Predictions of a model fitted to DFT for known or invented materials (not calculations)

[ML-r2SCAN+rVV10 with HSE06 band edges] RuAl(110) on LiNbO3(11−20) (lithium niobate structure): n-SBH = 1.06 eV
[ML-r2SCAN+rVV10] amorphous B57Zr43 oxynitride with 18% N (remark: a learned potential made the glass): formation energy = -2.68 eV per atom
[ML-HSE06 with spin–orbit coupling] AlₓGa₁₋ₓAs (x = 0.875)/In₀.₃₁₂₅Al₀.₅₆₂₅Ga₀.₁₂₅P interface (substrate: GaAs(001)) (remark: this method failed a lab check): conduction band step from Al₀.₈₇₅Ga₀.₁₂₅As to In₀.₃₁₂₅Al₀.₅₆₂₅Ga₀.₁₂₅P = -0.16 eV
[ML-r2SCAN+rVV10] C₃H₆AuBrN₂S in P2₁/c, no. 14: heat of formation = -0.15 eV per atom
[ML-r2SCAN+rVV10 with HSE06 band edges] monolayer BiOCl contacted by ZrSiTe (remark: this method failed a lab check): n-SBH = 0.21 eV
[ML-r2SCAN+rVV10 with HSE06 band edges] CsP2Se3 in Pnma, As on Se's site (remark: further charges may be stable): E(+/0) - E_VBM = 0.72 eV
[ML-r2SCAN meta-GGA] (110) LuRbO₂ surface in Pbcn, no. 60, from the bulk band edges: IP = 3.33 eV
[ML-r2SCAN+U] NiCr₃Se₆O₂₄ in R3, no. 146: estimated E_g = 0.28 eV